This document contains no calculations or measurements, only machine-learned estimates of what each named method would give. Some random noise has been added.

We consider Bi(0001) on monoclinic tungsten trioxide-type WO3(-101) with 1.83 ML of C where the two meet (remark: this method failed a lab check: a work of adhesion's change between two substrates), for which the surrogate r2SCAN+rVV10 relaxed work of separation is 0.61 J/m2.
In the case of the In_Sc substitutional defect as a nearest neighbour of Mo at an interstitial site in bixbyite Sc2O3, the association energy (energy released on pairing, with all species neutral) from surrogate HSE06 is about 0.2 eV.
Using surrogate HSE06, we find that the pair binding strength (energy by which the neutral pair lies below its separate neutral constituents) for 3C-SiC containing Cu on the Si sublattice and one Al atom in place of a host Si atom as nearest neighbours is about 0.33 eV.
Next is CrGe on Si(111) with an interstitial Mn atom at the interface (remark: an idealized interface), where surrogate r2SCAN puts the interface segregation energy at about -1.7 eV.
Turning to the complex formed when the S interstitial joins a single B4V defect in silicon (remark: all defects neutral), the surrogate HSE06 interstitial trapping energy amounts to about 5.0 eV.
As for the nearest-neighbour configuration of a single Na atom replacing In and an interstitial Mo atom in bixbyite In2O3, the neutral-state binding energy with surrogate HSE06 comes out at 5.7 eV.
If you need the film-substrate work of separation (including relaxation, with the impurity remaining on the surface where it is more stable) for the K(110)/wurtzite-type GaN(10-10) boundary decorated with S at a coverage of 2.25 ML (remark: not checked against measurements), surrogate r2SCAN gives 0.0 J/m2.
For a system consisting of a film of CuZn(110) on CoSi2(111) (fluorite structure) with Cr at a coverage of 0.19 ML at the interface (remark: not checked against measurements), the surrogate r2SCAN relaxed work of separation (cost per unit area of detaching the film, with the impurity on the more favourable face) is 2.3 J/m2.
Surrogate r2SCAN | Te on a host lattice site at the interface of V (bcc) on SiGe(110) (remark: an idealized interface) | segregation energy | -2.26 eV
We consider substitutional Pd on the Ga site paired with the H-on-As substitution at nearest-neighbour distance in InGaAs2 (P-4m2), for which the surrogate HSE06 pair binding strength (energy by which the neutral pair lies below its separate neutral constituents) is 1.05 eV.
The surrogate HSE06 prediction for the defect-defect binding energy of ZnO containing the Li-on-Zn substitution and In on the Zn sublattice as nearest neighbours (remark: all defects neutral) is 2.6 eV.
Estimated binding energy (energy released when two neutral defects form a neutral pair) for SiGe, ordered as zinc blende (the real alloy is random) containing Co at a site normally held by Si and Ag at a site normally held by Ge as nearest neighbours (surrogate HSE06): about 0.3 eV.
For interstitial Ag next to the Ag interstitial in germanium, the surrogate HSE06 binding energy (cost of moving the two defects far apart, all species neutral) is about 1.0 eV.
